ML estimates for known or invented materials (not calculations)

ML-hybrid DFT (HSE06) gives the (01-12) Cr1 O3 Tb1 surface (R-3c) (from the bulk band edges) (remark: 4f levels left out) an electron affinity of 1.45 eV.